Estimates for ideal, clean interfaces

Ga(010) on Li2O(110) (antifluorite structure) by surrogate r2SCAN+rVV10 (remark: this method failed a lab check: a work of adhesion's change between two substrates) => interfacial work of separation 0.87 J m-2
C2 Ni5Ge3(110) on P63/mmc Hf(0001) by surrogate r2SCAN+rVV10 => interfacial work of separation 4.2 J m-2
film of β-Mn-type Mo3Al2C(100) on rhombohedral FeBO3(10-14) by surrogate r2SCAN+rVV10 (remark: this method failed a lab check: work of separation) => interfacial work of separation 1.96 J m-2
film of MAX-phase Zr2InN(0001) on cubic V3Sn(100) by surrogate r2SCAN+rVV10 => interfacial work of separation 3.66 J m-2
film of L12 NbIr3(110) on TaN(10-11) (P-6m2) by surrogate r2SCAN+rVV10 => interfacial work of separation 5.54 J m-2
film of cubic TiIr3(100) on orthorhombic Ni2Ge(001) by surrogate r2SCAN+rVV10 => interfacial work of separation 4.64 J m-2
P4/mmm TiAl(110) on Cmcm Pd3Te2(110) by surrogate r2SCAN+rVV10 => interfacial work of separation 3.13 J m-2
film of tetragonal Na2HgO2(001) on tetragonal BaSe3(001) by surrogate r2SCAN+rVV10 => interfacial work of separation 0.25 J m-2
Pnma Sr3SiO(001) on Pm-3m SrTiO3(110) by surrogate r2SCAN+rVV10 => interfacial work of separation 1.06 J m-2
P-3m1 Ac2O3(01-11) on R-3m RbNdO2(0001) by surrogate r2SCAN+rVV10 => interfacial work of separation 0.17 J m-2
film of hexagonal Cd(10-11) on brownmillerite Ba2In2O5(100) by surrogate r2SCAN+rVV10 (remark: this method failed a lab check: work of separation) => interfacial work of separation 2.08 J m-2
film of β-ThCl4(001) on tetragonal BiOBr(001) by surrogate r2SCAN+rVV10 => interfacial work of separation 0.27 J m-2
film of tetragonal Ta3B2(111) on cubic YPt3(110) by surrogate r2SCAN+rVV10 => interfacial work of separation 5.21 J m-2
Ru(0001) on MgF2(100) (rutile structure) by surrogate r2SCAN+rVV10 (remark: this method failed a lab check: a work of adhesion's change between two substrates) => interfacial work of separation 0.52 J m-2
film of B20 PdGa(110) on tetragonal SnF4(001) by surrogate r2SCAN+rVV10 (remark: this method failed a lab check: work of separation) => interfacial work of separation 0.75 J m-2
Fm-3m HoAs(100) on C2/m TaSb2(20-1) by surrogate r2SCAN+rVV10 => interfacial work of separation 0.86 J m-2